- Cs3K2O6Os (P-62c): ML-DFT-r2SCAN E(VB) − E(VB−1) in the spin channel of the valence-band maximum 1.449 eV
- BaBeNiO5Sn (P21): ML-r2SCAN+U E(VB) − E(VB−1) in the spin channel of the valence-band maximum 0.042 eV
- BaFeGeO5 (C2/c): ML-r2SCAN+U E(VB) − E(VB−1) in the spin channel of the valence-band maximum 0.026 eV
- AgCa14Co7N14Sr3 (P-1): ML-DFT-r2SCAN E(VB) − E(VB−1) in the spin channel of the valence-band maximum 0.007 eV
- CoCr2FeMgO13P2 (P21/c): ML-r2SCAN+U E(VB) − E(VB−1) in the spin channel of the valence-band maximum 0.002 eV
- O4VZn2 (Cm): ML-r2SCAN+U E(VB) − E(VB−1) in the spin channel of the valence-band maximum 0.122 eV
- CuO10N2H6I4Br2 (P-1): ML-r2SCAN+rVV10 E(VB) − E(VB−1) in the spin channel of the valence-band maximum 0.205 eV
- F2O5Rb3U2 (Cmcm): ML-r2SCAN+U E(VB) − E(VB−1) in the spin channel of the valence-band maximum 0.005 eV
- Nb2Ni6O32Pt9Ti2 (C2/m): ML-r2SCAN+U E(VB) − E(VB−1) in the spin channel of the valence-band maximum 0.071 eV
- Sr3MnCoO6 (P41): ML-r2SCAN+U E(VB) − E(VB−1) in the spin channel of the valence-band maximum 0.001 eV
- Cs2InMoCl6 (Fm-3m): ML-r2SCAN+U+rVV10 E(VB) − E(VB−1) in the spin channel of the valence-band maximum 0.417 eV
- O8Pt2Sb3V3Zn (Pnma): ML-r2SCAN+U E(VB) − E(VB−1) in the spin channel of the valence-band maximum 0.003 eV
- F7Mo2O2Sr (Cm): ML-r2SCAN+U E(VB) − E(VB−1) in the spin channel of the valence-band maximum 0.099 eV
- Fe7As3P6Se33O30 (R3): ML-r2SCAN+U E(VB) − E(VB−1) in the spin channel of the valence-band maximum 0.015 eV
- EuO8RbTe2 (C2/c): ML-DFT-r2SCAN E(VB) − E(VB−1) in the spin channel of the valence-band maximum 0.000 eV
- Ba3Bi2MnO8 (P-3m1): ML-r2SCAN+U E(VB) − E(VB−1) in the spin channel of the valence-band maximum 0.020 eV